Task: estimate the ML-r2SCAN+rVV10 result for the Pd(111)/monolayer α-In$_2$Se$_3$ (octahedral In down) junction.
Answer: ideal work of separation (unrelaxed) 1.64 J m⁻²

Task: estimate the ML-r2SCAN+U, with HSE06's ε∞ result for PdRe$_2$O$_8$ (P$\bar{3}$).
Answer: static dielectric constant ε$_0$ 5.15

Q: What does ML-r²SCAN give for Na4NbVH2O6 (Cm, #8) (for T = 300 K)?
A: The κ$_L$ (isotopically pure) is 2.22 W/(m·K).

Q: What does ML-r2SCAN+D3 give for melt-quenched amorphous Al$_{0.21}$Se$_{0.79}$ (remark: a learned potential made the glass)?
A: The ΔE$_{form}$ is -0.31 eV per atom.

Q: What does ML-HSE06 give for BaTm4Si3O12Se (P63) (remark: 4f levels left out)?
A: The estimated energy gap is 4.43 eV.

Task: estimate the ML-r²SCAN result for the (021) surface plane of Mg$_2$WMoN$_4$ (Pmmn).
Answer: valence band maximum below the vacuum level 3.43 eV

Task: estimate the ML-PBEsol + SOC result for LaHf$_3$ (Pm$\bar{3}$m).
Answer: intrinsic resistivity at 300 K 56 μΩ-cm

Task: estimate the ML-r²SCAN result for melt-quenched amorphous silicon tantalum oxynitride (Ta/(Si+Ta) = 0.48, N/(N+O) = 0.08) (remark: a learned potential made the glass).
Answer: ΔE$_{form}$ -2.75 eV per atom

Q: What does an ML model of a dielectric-dependent hybrid + SOC give for the junction between KTaO$_3$ and Ca$_x$Pb$_{1-x}$SnO$_3$ (x = 0.5), coherently strained to (001)-oriented LaAl$_{0.75}$Lu$_{0.25}$O$_3$ (remark: this method failed a lab check)?
A: The hole barrier from the first layer into the second layer is -1.07 eV.

Task: estimate the ML-r²SCAN result for the (130) surface of BaLa2O4 (Cmcm).
Answer: valence band maximum below the vacuum level 3.81 eV

Task: estimate the ML-HSE06 result for Sr$_2$TbRuO$_6$ (P2$_1$/c) (remark: 4f levels left out).
Answer: estimated energy gap 2.36 eV

Task: estimate the ML-r2SCAN+rVV10 result for a neutral sulfur vacancy in Si$_2$OS$_3$ (Cm) (S-rich regime).
Answer: ΔE$_f$ 2.71 eV

Q: What does ML-r2SCAN+rVV10 with HSE06 band edges give for a hafnium vacancy in Ag$_2$BeHfSe$_4$ (I$\bar{4}$) (remark: further charges may be stable)?
A: The charge-state transition level (0/1−) referenced to the VBM is 0.97 eV.

Task: estimate the ML-r2SCAN+rVV10 with HSE06 band edges result for the Cu$_2$ZnGeSe$_4$(001)/BiInO$_3$(100) heterojunction.
Answer: hole barrier from the film into the substrate 2.12 eV

Q: What does ML-r2SCAN+U give for CaCrO$_4$ (I4$_1$/amd)?
A: The static dielectric constant ε$_0$ is 8.1.

Q: What does ML-r²SCAN give for NaCdSnAs2 (P2, No. 3)?
A: The r2SCAN electronic dielectric constant is 12.0.